Ag1 O4 Rb1 Se1 (No. 173), (21-31) surface by ML-r²SCAN → IP 5.7 eV
Ag1 Na1 Se1 (No. 129), (100) surface by ML-r²SCAN → IP 4.4 eV
Ga2 In1 Mg1 N5 Si1 (No. 4), (10-1) surface by ML-r²SCAN → IP 5.1 eV
Al2 O6 Pb1 Sn1 (No. 8), (20-1) surface by ML-r²SCAN → IP 6.3 eV
SrTe (P63/mmc), (0001) surface by ML-r²SCAN → IP 5.0 eV
Ca3 Cd1 O4 (No. 139), (100) surface by ML-r²SCAN → IP 4.1 eV
RhBO3 (R-3c), (10-14) surface by ML-r²SCAN → IP 6.3 eV
Cl5 Cs1 Pb2 (No. 140), (102) surface by ML-r2SCAN+rVV10 → IP 6.7 eV
Cu1 F8 K2 (No. 12), (310) surface by ML-r²SCAN → IP 8.2 eV
AgAlSnS4 (Imma), (101) surface by ML-r2SCAN+rVV10 → IP 5.6 eV
Ra2 Se5 Y2 (No. 36), (010) surface by ML-r²SCAN → IP 5.1 eV
C2 Ca1 Se2 (No. 12), (201) surface by ML-r2SCAN+rVV10 → IP 5.3 eV
Ba2 O7 Ta2 (No. 63), (010) surface by ML-r2SCAN+rVV10 → IP 7.3 eV
Hf1 O4 Pa1 (No. 13), (001) surface by ML-r²SCAN → IP 3.2 eV
S12A7 (No. 1), (10-1) surface by ML-r2SCAN+rVV10 → IP 4.4 eV
O28 Si8 W1 Y7 (No. 1), (011) surface by ML-r²SCAN → IP 4.2 eV
FeCdSe2Br (P-62m), (10-10) surface by ML-r2SCAN+D4 → IP 5.9 eV
La6 O12 Po1 (No. 148), (0001) surface by ML-r2SCAN+rVV10 → IP 5.7 eV
Sb2 Sr1 Te4 (No. 166), (0001) surface by ML-r2SCAN+rVV10 → IP 5.4 eV
Zn4Ti10O23F2 (P21212), (001) surface by ML-r²SCAN → IP 7.4 eV
Br2 Cu2 O5 Te2 (No. 81), (112) surface by ML-r²SCAN → IP 6.5 eV
cesium ferrate (No. 62), (100) surface by ML-r²SCAN → IP 4.3 eV
P6 Pt4 Sr1 (No. 15), (110) surface by ML-GGA-PBEsol → IP 4.3 eV
Be1 P1 Rb1 (No. 194), (11-24) surface by ML-r²SCAN → IP 3.2 eV
SrAg2Se2 (P-3m1), (11-20) surface by ML-r2SCAN+rVV10 → IP 4.8 eV
C4H10CaN2O10 (No. 15), (11-1) surface by ML-r2SCAN+rVV10 → IP 6.5 eV
ZnMg3Se4 (Pmn21), (230) surface by ML-r²SCAN → IP 6.4 eV
Al3 In4 P7 (No. 44), (011) surface by ML-r²SCAN → IP 5.6 eV
strontium thiogallate (No. 66), (011) surface by ML-r²SCAN → IP 6.6 eV
Hf2 Li12 Mg3 N18 Ti7 (No. 8), (010) surface by ML-r²SCAN → IP 3.9 eV
Cs1 Hg1 Tb1 Te3 (No. 63), (010) surface by ML-r2SCAN+rVV10 (remark: 4f levels left out) → IP 2.8 eV
Cu1 Ge1 K1 S3 (No. 15), (100) surface by ML-r²SCAN → IP 3.7 eV